Surrogate-model predictions

Within surrogate r2SCAN+rVV10, Re (10-10) (P6_3/mmc) grown on Al (100) (Fm-3m) is found to have an ideal work of separation of 4.36 J m⁻².

HoTe (100) (Fm-3m) grown on ScNbO4 (110) (P2/c) was studied in surrogate r2SCAN+rVV10 (remark: this method failed a lab check: work of separation), where its ideal work of separation equals 1.02 J m⁻².

Fe4N (110) (Pm-3m) grown on NdCd (100) (Pm-3m) was studied in surrogate r2SCAN+rVV10, where its ideal work of separation equals 3.36 J m⁻².

Within surrogate r2SCAN+rVV10, Na (100) (Im-3m) grown on RuB2 (001) (Pmmn) is found to have an ideal work of separation of 1.65 J m⁻².